These calculated values have been blurred a little, so none is exact.

Within the approximate r2SCAN approximation, the segregation energy per defect for the Ru (10-15) GB with C_i (site 1) + C_i (site 3) + O_Ru (tight site) takes the value -1.54 eV.
Note on a Σ11(113) grain boundary in Cu with O at interstitial site 1 (4-fold supercell): segregation energy per defect with approximate r2SCAN is about -0.39 eV.
Property: segregation energy per defect; system: the O-doped Ru (11-21) GB (interstitial site 1); approximate r2SCAN (Ansatz, on a learned potential's structure, mesh ang: 32) value: -0.72 eV.
The predicted segregation energy per defect for Ru (10-11) GB with C_i (site 2) + N_i (site 3), using approximate r2SCAN, is -0.44 eV.
This section concerns a Σ19(331) grain boundary in Cu with S in hole 1 and S in hole 2, in a 2-fold cell, whose segregation energy per defect in approximate LDA (Quantum ESPRESSO, on a learned potential's structure) is about -1.16 eV.
